Estimates, from a fitted model

For each compound: ML-estimated transverse sound velocity [km·s⁻¹]; ML-estimated T_m [K]; ML-estimated formation enthalpy per atom [eV/atom]
AgNdGe: 2.5 1631 -0.69
LuNi0.8Co0.2Sb (F-43m): 2.6 1688 -0.87
TbGeTe₃: 1.6 1220 -0.84
Tl₀.₄₁Li₀.₅₉InBr₂: 1.2 560 -1.02
Ta0.92Nb0.08: 2.1 3090 -0.03
tetragonal Bi₂Ti₃Na₂O₁₀ (I4/mmm): 3.0 1419 -2.51
SrH₂O₂: 2.5 1016 -2.01
trigonal Hg₂CaSb₂ (P3̄m1): 1.4 862 -0.39